Rough figures, taken from calculations and perturbed at random

{"compound": "hexagonal La2O3", "space_group": "P-3m1", "system": "vacant O site next to a V_O vacancy", "method": "approximate HSE06", "remark": "a level of v_O(-1) may be missing", "binding energy associated with v_O(-2) + v_O(-1) → v_O–v_O(-3) [eV]": -0.22}